Approximate values from a learned model for materials that may not exist:

| Crystal | Method | Remark | Formation energy E_f [eV atom⁻¹] |
|---|---|---|---|
| amorphous As95La5 oxynitride with 16% N | ML-r2SCAN meta-GGA | a learned potential made the glass | -1.64 |